Calculated results with some random noise added

Q: What does approximate r2SCAN give for Sb migration by the interstitial mechanism in ZnS in F-43m (zinc-blende, charge -1) (remark: In r2SCAN a form with the displaced host atom further from the guest, or the host further rearranged, lies up to 0.2 eV below the lowest compact form)?
A: The 3D migration barrier is 0.52 eV.

Q: What does approximate r2SCAN give for B_i migration in zinc-blende AlAs in F-43m, no. 216 (q=+1)?
A: The 3D migration barrier is 0.54 eV.

Task: estimate the approximate r2SCAN result for C_i migration in tetragonal SnO in P4/nmm, no. 129 (q=-2) (remark: In r2SCAN a form with the displaced host atom further from the guest, or the host further rearranged, lies up to 0.8 eV below the lowest compact form).
Answer: migration barrier within the (0 0 1) plane 0.93 eV

Q: What does approximate r2SCAN give for Pt_i migration in rhombohedral LiTaO3 in R3c, no. 161 (q=+2)?
A: The 3D migration barrier is 1.32 eV.

Task: estimate the approximate r2SCAN result for Sn-vacancy-assisted migration of Sn-site Ga in rutile SnO2 in P42/mnm, no. 136 (q=-5) (remark: r2SCAN's barrier changed by -0.32 eV from the smaller supercell to the larger, so it may not be converged in the cell's size; The guest and the vacancy have formal charges of one sign, so they may repel, and be kept together only by the definition).
Answer: E_m along [0 0 1] 2.1 eV

Task: estimate the approximate HSE06 result for B_i migration in diamond-cubic Ge in Fd-3m, no. 227 (q=+1).
Answer: 3D migration barrier 0.75 eV

Q: What does approximate r2SCAN give for O-vacancy-assisted migration of O-site F in θ-Al2O3 in C2/m, no. 12 (q=+1) (remark: At the highest saddle the closed shell isn't the lowest electronic state)?
A: The E_m along [0 1 0] is 3.76 eV.

Task: estimate the approximate r2SCAN result for S_i migration in hexagonal BN in P63/mmc, no. 194 (q=0).
Answer: migration barrier within the (0 0 1) plane 0.07 eV

Task: estimate the approximate HSE06 result for Ru_i migration in rutile TiO2 in P42/mnm, no. 136 (q=+4, unpaired electrons: 2) (remark: r2SCAN's barrier changed by -0.53 eV from the smaller supercell to the larger, so it may not be converged in the cell's size).
Answer: migration barrier within the (0 0 1) plane 1.81 eV

Q: What does approximate r2SCAN give for C_i migration in zinc-blende GaSb in F-43m, no. 216 (q=0)?
A: The 3D migration barrier is 1.02 eV.

Task: estimate the approximate r2SCAN result for Br migration by the interstitial mechanism in SrTiO3 in I4/mcm (tetragonal, charge -1) (remark: r2SCAN's barrier changed by +0.34 eV from the smaller supercell to the larger, so it may not be converged in the cell's size).
Answer: 3D migration barrier 2.27 eV

Task: estimate the approximate r2SCAN result for Br migration by the interstitial mechanism in Y3Al5O12 in Ia-3d (garnet, charge +1).
Answer: 3D migration barrier 1.1 eV

Task: estimate the approximate r2SCAN result for Co_i migration in monoclinic HfO2 in P21/c, no. 14 (q=+2, unpaired electrons: 1) (remark: If the spin changes on the way, to 3 unpaired electrons, the barrier in r2SCAN could be as low as 3.10 eV; If the spin changes on the way, to 3 unpaired electrons, the barrier in HSE06 could be as low as 2.89 eV).
Answer: E_m along [1 0 1] 3.17 eV

Q: What does approximate r2SCAN give for Hf_i migration in wurtzite AlN in P63mc, no. 186 (q=+4) (remark: In r2SCAN a form with the displaced host atom further from the guest, or the host further rearranged, lies up to 0.6 eV below the lowest compact form)?
A: The migration barrier within the (0 0 1) plane is 2.05 eV.

Q: What does approximate r2SCAN give for Zn migration by the interstitial mechanism in WSe2 in P63/mmc (bulk 2H, charge +2)?
A: The migration barrier within the (0 0 1) plane is 0.46 eV.

Q: What does approximate r2SCAN give for Hf_i migration in zircon-type ZrSiO4 in I41/amd, no. 141 (q=+4)?
A: The E_m along [0 0 1] is 1.04 eV.